Learned estimates of DFT results for possibly hypothetical materials:

[ML-PBEsol] tetragonal NbCr2TcGe2N [P4mm]: shear elastic modulus = 107 GPa
[ML-r²SCAN] tetragonal Lu2MgGe2 [P4/mbm]: resistivity ρ at 300 K = 30 micro-ohm cm
[ML-r²SCAN on a learned potential's paths] Ca7Be7V4O21 [P4/mmm], Ca migration by the vacancy mechanism, charge: 2, path: the easiest: diffusion barrier = 2.2 eV
[ML-r²SCAN+rVV10 with HSE06 band edges] tetragonal ordered In0.5Ga0.5As [P-4m2], Ni at the In position (Ni_{In}) (remark: further charges may be stable): (+1/0) level relative to the valence band maximum = 0.0 eV
[ML-r²SCAN+rVV10] Sb2O3 (100) (valentinite type) covered by TiN (001) (remark: this method failed a lab check): W_sep = 0.3 J m-2
[ML-HSE06] (AsO2)(SeO3F) [R3m]: estimated energy gap = 3.7 eV
[ML-RPBE] AlPd12Sn3 [P4/mmm], (201) surface: ΔE_H (RPBE) = -0.5 eV
[ML-r²SCAN+rVV10] tetragonal Ca3La4Ga6Ru4 [I4/mmm]: plasma frequency ω_p = 2.4 eV
[ML-HSE06] tetragonal Sr2GaBiSb [P4/mmm]: estimated energy gap = 0.0 eV
[ML-r²SCAN] ScAg on amorphous Al2O3 (remark: a learned potential made the glass; this method failed a lab check): effective work function (EWF) = 3.5 eV
[ML-HSE06] orthorhombic Cs2NaTaTe4 [Cmc21]: estimated energy gap = 2.0 eV
[ML-DD-RSH-CAM] tetragonal ZnGeAs2 [I-42d], Sb at the Ge position (Sb_{Ge}) (remark: further charges may be stable): (+1/0) level relative to the valence band maximum = 1.2 eV